Approximate values: calculated results with some random noise added.

The electron barrier height shift obtained with approximate r2SCAN (Ansatz, on VASP's structure) for the B_Si defect coordinated to 3 Co and 2 Si at site 1 in plane 1 of Si/a-Co₀.₅₀Si₀.₅₀ junction sample 1 is about 0.2 eV.
Within approximate r2SCAN (VASP, relaxed), the electron barrier height shift for the boron impurity occupying silicon site 3 in plane 3, surrounded by 4 Si, at an amorphous Ni₀.₅₀Si₀.₅₀ contact on silicon (sample 1) comes to 0.30 eV.
In the approximate HSE06 + spin-orbit coupling description of the B-on-Ge defect in atomic layer 4 (site 3, next to 2 Ge and 2 Si atoms) of the Si₀.₅Ge₀.₅/amorphous Ti₀.₅₀(Si,Ge)0.50 junction, sample 1, the electron barrier height shift is about 0.93 eV.
The approximate r2SCAN (VASP, relaxed) value of the electron barrier height shift for the Sb-on-Si substitution with 7 Ti and 3 Si neighbours in the film of the a-Ti₀.₅₀Si₀.₅₀-on-Si contact (site 4, sample 3) is 0.0 eV.
With exchange and correlation described by approximate r2SCAN (Ansatz, unrelaxed), the electron barrier height shift for sample 3 of the Si₀.₅Ge₀.₅/amorphous Ti₀.₆₂(Si,Ge)0.38 junction with Si replaced by Sn at site 1 of plane 1 (neighbour shell of 3 Ti, 2 Ge and 1 Si) is about 0.22 eV.
When the Ga-for-Si substitution in layer 2 of a-Ti₀.₃₃(Si,Ge)0.67/Si₀.₅Ge₀.₅ interface sample 3 (site 1, NN: 2 Ge + 2 Si) is treated with approximate HSE06 + spin-orbit coupling, the electron barrier height shift is 0.5 eV.
The approximate r2SCAN (Ansatz, on VASP's structure) result for the electron barrier height shift of Ga for Ge in plane 2 (site 3, with 2 Ge and 2 Si as neighbours) at a contact of amorphous Ti0.33(Si,Ge)0.67 on Si0.5Ge0.5, sample 2 is 0.2 eV.
For the B-for-Si substitution in layer 2 of a-Ti₀.₅₀(Si,Ge)0.50/Si₀.₅Ge₀.₅ interface sample 13 (site 1, NN: 1 Ge + 3 Si), the approximate r2SCAN (Ansatz, unrelaxed) electron barrier height shift is 0.34 eV.
Note on tin substituted for silicon at site 1 (next to 3 Ge and 1 Si) in atomic plane 2 of wide sample 1 of an amorphous Ti₀.₅₀(Si,Ge)0.50 contact on Si₀.₅Ge₀.₅: electron barrier height shift with approximate r2SCAN (VASP, relaxed, force limit: 0.01) is 0.0 eV.
Checked the approximate r2SCAN (VASP, relaxed) electron barrier height shift for the antimony impurity occupying silicon site 1 in plane 4, surrounded by 4 Si, at an amorphous Ti₀.₅₀Si₀.₅₀ contact on silicon (sample 17) and got -0.61 eV.
Applied to the antimony dopant occupying germanium site 4 in atomic plane 1, surrounded by 2 Ti, 2 Ge and 1 Si atoms, in sample 2 of the interface between Si₀.₅Ge₀.₅ and amorphous Ti₀.₃₃(Si,Ge)0.67, approximate HSE06 + spin-orbit coupling gives the electron barrier height shift as -0.32 eV.
